These calculated values have been blurred a little, so none is exact.

The approximate HSE06 prediction for the binding energy of the complex ((Sc$_{Hf}$-Ti$_{Hf}$) (q = -3) formed from Sc$_{Hf}$ (q = -1) + Ti$_{Hf}$ (q = -2), positive means attraction) of Hf-site Sc neighboring Hf-site Ti in ZrHfO$_4$ (Pc, monoclinic, atomically ordered alloy) is -0.57 eV.
The table lists the approximate HSE06 binding energy of the complex (neutral pair from neutral constituents, positive means attraction) for O-site F neighboring Hf-site Y in ZrHfO$_4$ (Pc, monoclinic, atomically ordered alloy) as 4.7 eV.
Estimated valence-band offset (InAs minus AlSb) for an InAs/AlSb heterostructure grown on GaSb(110) (approximate HSE06 + spin-orbit coupling): about -0.17 eV.
Here the electron SBH shift for the selenium dopant replacing germanium at site 3 of atomic plane 3 (coordinated by 3 Ge and 1 Si) at the interface between Si$_{0.5}$Ge$_{0.5}$ and amorphous Ti$_{0.62}$(Si,Ge)0.38, sample 4 is given by approximate r2SCAN (Ansatz, on VASP's structure, k points: 4) as about -0.40 eV.
According to approximate HSE06, the energy of segregation to the interface from within In$_{0.5}$Ga$_{0.5}$P for Sb_P at the In$_{0.5}$Al$_{0.5}$P/In$_{0.5}$Ga$_{0.5}$P(001) interface (2D concentration of 1.55×10¹⁴ atoms per cm²) equals 0.0 eV.
For reference, the approximate r2SCAN+rVV10 with HSE06 band edges valence-band offset (GaS minus MoSe$_2$) for MoSe2 on GaS (remark: this method failed a lab check: barrier for holes) is about -0.96 eV.
Q: What is the approximate LDA (VASP, on a learned potential's structure) segregation energy normalized by the number of defects for a Σ13(134) Cu grain boundary with S at interstitial site 1? A: about -0.47 eV.
Estimated charge-state transition level (2+/+) referenced to the VBM for O-site F neighboring Hf-site La in ZrHfO$_4$ (Pc, monoclinic, atomically ordered alloy) (remark: the host may rearrange around F_O–La_Hf(+2)) (approximate HSE06): 0.5 eV.
The predicted energy of segregation from the silicon interior to the interface for the lithium interstitial defect at the interface formed by Si$_{0.5}$Ge$_{0.5}$ on the (111) face of silicon (2D concentration of 1.95×10¹⁴ atoms per cm²) (remark: the alloy is an ordered stand-in), using approximate r2SCAN, is -0.02 eV.
At the approximate HSE06 level, the binding energy of the complex (neutral pair from neutral constituents, positive means attraction) for C on O's site next to interstitial H in beta-Ga2O3 (C2/m) is about 1.68 eV.
Q: What is the approximate HSE06 binding energy of the complex (E$_F$ = E$_v$ + E$_g$/2, positive means attraction) for Mo-site Nb neighboring S-site O in 2H-MoS$_2$ (P6$_3$/mmc, hexagonal)? A: 0.2 eV.
